Machine-learning estimates, not calculations

{"formula": "MoC(10−10)–Cr(110) interface", "xc": "surrogate r2SCAN+rVV10", "remark": "this method has passed no lab check, and failed one on pairs that react", "separation work [J/m2]": 5.3}
{"formula": "KBr(110)/ZrSe3(001) interface", "xc": "surrogate r2SCAN+rVV10", "ideal work of separation (W_sep) [J/m2]": 0.24}
{"formula": "ScB12(110)/BaF2(110) interface", "xc": "surrogate r2SCAN+rVV10", "remark": "this method failed a lab check: work of separation", "ideal work of separation (W_sep) [J/m2]": 1.2}
{"formula": "Au(100)/MgGeP2(100) interface", "xc": "surrogate r2SCAN+rVV10", "remark": "this method failed a lab check: work of separation", "ideal work of separation (W_sep) [J/m2]": 1.75}
{"formula": "Immm Nb3B4(001) on Pnma SrCaGe(100)", "xc": "surrogate r2SCAN+rVV10", "remark": "this method failed a lab check: work of separation", "ideal work of separation (W_sep) [J/m2]": 1.28}
{"formula": "LuIr2(100)/Ge2ON2(110) interface", "xc": "surrogate r2SCAN+rVV10", "remark": "this method failed a lab check: work of separation", "ideal work of separation (W_sep) [J/m2]": 3.8}
{"formula": "Si-ended W5Si3(110)–Ag(111) interface", "xc": "surrogate r2SCAN+rVV10", "remark": "this method has passed no lab check, and failed one on pairs that react", "separation work [J/m2]": 2.07}
{"formula": "β-W(100)/Ca4As2O(001) interface", "xc": "surrogate r2SCAN+rVV10", "remark": "this method failed a lab check: work of separation", "ideal work of separation (W_sep) [J/m2]": 1.85}
{"formula": "TaC(100)/ZrSiSe(001) interface", "xc": "surrogate r2SCAN+rVV10", "ideal work of separation (W_sep) [J/m2]": 0.74}
{"formula": "IrO2(100)/Mg3Sb2(0001) interface", "xc": "surrogate r2SCAN+rVV10", "remark": "this method failed a lab check: work of separation", "ideal work of separation (W_sep) [J/m2]": 1.88}
{"formula": "SrMg(110)/CoAl(110) interface", "xc": "surrogate r2SCAN+rVV10", "ideal work of separation (W_sep) [J/m2]": 2.12}
{"formula": "Ta2O5(110)–Sb(0001) interface", "xc": "surrogate r2SCAN+rVV10", "remark": "this method failed a lab check: a work of adhesion's change between two substrates", "separation work [J/m2]": 0.38}